Surrogate-model predictions for possibly hypothetical materials (not calculations)

Calculations on amorphous 33.3In<sub>2</sub>O<sub>3</sub>-46.7ZnO-17.3HfO<sub>2</sub>-2.7SnO<sub>2</sub> (mol%) with ML-r2SCAN (remark: a learned potential made the glass) yield a static dielectric constant of 16.1.
With ML-r2SCAN, we obtain for amorphous Al<sub>18</sub>Se<sub>82</sub> (remark: a learned potential made the glass) a static dielectric constant of 8.9.
Calculations on amorphous silicon tantalum oxynitride (Ta/(Si+Ta) = 0.25, N/(N+O) = 0.2) with ML-r2SCAN (remark: a learned potential made the glass) yield a static dielectric constant of 7.07.
Calculations on amorphous 72.4Ta<sub>2</sub>O<sub>5</sub>-18.1La<sub>2</sub>O<sub>3</sub>-9.5SiO<sub>2</sub> (mol%) with ML-r2SCAN (remark: a learned potential made the glass) yield a static dielectric constant of 18.5.
With ML-r2SCAN, we obtain for amorphous Al67Si17Sr8Zr8 oxide (remark: a learned potential made the glass) a static dielectric constant of 8.8.
Calculations on amorphous Ge<sub>30</sub>P<sub>14</sub>Se<sub>56</sub> with ML-r2SCAN (remark: a learned potential made the glass) yield a static dielectric constant of 11.2.
With ML-r2SCAN, we obtain for amorphous Zr49Nb36Hf15 oxide (remark: a learned potential made the glass) a static dielectric constant of 22.8.
Calculations on amorphous Si<sub>0.56</sub>Al<sub>0.23</sub>B<sub>0.21</sub>O<sub>0.661</sub>N<sub>0.746</sub> with ML-r2SCAN (remark: a learned potential made the glass) yield a static dielectric constant of 6.80.
With ML-r2SCAN, we obtain for amorphous 78.6La<sub>2</sub>O<sub>3</sub>-21.4ZrO<sub>2</sub> (mol%) (remark: a learned potential made the glass) a static dielectric constant of 26.7.
With ML-r2SCAN, we obtain for amorphous Sb21Ga19Te60 (remark: a learned potential made the glass) a static dielectric constant of 28.3.
Calculations on amorphous 75.3SiO<sub>2</sub>-9Al<sub>2</sub>O<sub>3</sub>-12.4TeO<sub>2</sub>-3.4B<sub>2</sub>O<sub>3</sub> (mol%) with ML-r2SCAN (remark: a learned potential made the glass) yield a static dielectric constant of 4.90.
Calculations on amorphous Hf<sub>0.87</sub>Lu<sub>0.08</sub>Sr<sub>0.05</sub>O<sub>0.764</sub>N<sub>0.764</sub> with ML-r2SCAN (remark: a learned potential made the glass) yield a static dielectric constant of 23.4.